Q: What does ML-r2SCAN meta-GGA give for Sn3Zn2P9 (space group Immm)?
A: The ħω_p is 3.1 eV.

Task: estimate the ML-r2SCAN meta-GGA result for Si0.52B0.35Ba0.07Al0.06O1.725 glass (remark: a learned potential made the glass).
Answer: static dielectric constant ε0 4.7

Task: estimate the ML-r²SCAN+rVV10 result for LiSnBr3 (space group P21/m).
Answer: electron effective mass m* 0.7 mₑ

Q: What does ML-r²SCAN with hybrid band edges give for the interface between a-Si0.6Er0.4O1.31N0.33 and 4H-SiC (remark: a learned potential made the glass; this method failed a lab check; 4f levels left out)?
A: The electron barrier height is 1.6 eV.

Task: estimate the ML-r2SCAN meta-GGA result for Mg6Zr10Sc4SiRh (space group #147).
Answer: bulk modulus B 73 GPa

Q: What does ML-HSE06 hybrid DFT give for C12H9NdO3 (space group #2) (remark: 4f levels left out)?
A: The estimated VBM–CBM gap is 4.1 eV.

Q: What does ML-r²SCAN+rVV10 give for the AlB2-type ThNi2(10-10)/cubic GaP(110) interface (remark: this method failed a lab check)?
A: The interfacial work of separation is 3.1 J/m^2.

Q: What does ML-HSE06 hybrid DFT give for the point defect Al_{Zn} in BeZn2O3 (space group #44) (remark: further charges may be stable)?
A: The transition level ε(+/0) measured from the VBM is 3.5 eV.